According to ML-r2SCAN with HSE06 band edges, Pd5B2 on AlN(0001) (remark: this method failed a lab check) has an electron barrier of 2.86 eV.
At the ML-r2SCAN with HSE06 band edges level, LaZn on AlGaAs2(110) (remark: this method failed a lab check) shows an electron barrier of 0.73 eV.
According to ML-r2SCAN with HSE06 band edges, a film of BeAu on 6H-SiC(0001) (remark: this method failed a lab check) has an electron barrier of 1.31 eV.
According to ML-r2SCAN with HSE06 band edges, a film of RhSi on ZnTe(110) (remark: this method failed a lab check) has an electron barrier of 1.17 eV.
According to ML-r2SCAN with HSE06 band edges, a film of Zr$_{2}$Si on β-Ga$_{2}$O$_{3}$(100) (remark: this method failed a lab check) has an electron barrier of 0.12 eV.
At the ML-r2SCAN with HSE06 band edges level, a film of TiPt$_{3}$ on ZnS(110) (remark: this method failed a lab check) shows an electron barrier of 1.51 eV.
At the ML-r2SCAN with HSE06 band edges level, CaGe2 on AlN(000-1) (remark: this method failed a lab check) shows an electron barrier of 3.07 eV.
At the ML-r2SCAN with HSE06 band edges level, a film of Ni$_{5}$Ga$_{3}$ on AlGaAs$_{2}$(110) (remark: this method failed a lab check) shows an electron barrier of 0.83 eV.
At the ML-r2SCAN with HSE06 band edges level, CaAu5 on AlGaAs2(001) (remark: this method failed a lab check) shows an electron barrier of 0.85 eV.
At the ML-r2SCAN with HSE06 band edges level, a film of Sc$_{3}$RuC$_{4}$ on 3C-SiC(110) (remark: this method failed a lab check) shows an electron barrier of 0.46 eV.
At the ML-r2SCAN with HSE06 band edges level, a film of GdSi on AlN(0001) (remark: this method failed a lab check; 4f levels left out) shows an electron barrier of 1.94 eV.
According to ML-r2SCAN with HSE06 band edges, a film of ScIr on ZnS(001) (remark: this method failed a lab check) has an electron barrier of 0.90 eV.